Estimates for ideal, clean interfaces

ML-predicted r²SCAN+rVV10 predicts that triclinic CaGe₂O₅(010) grown on rhombohedral NaHoS₂(0001) has a work of separation per unit area of 0.5 J/m2.
ML-predicted r²SCAN+rVV10 gives Fm-3m Xe(100) on P63mc AlN(10-10) a work of separation per unit area of 0.23 J/m2.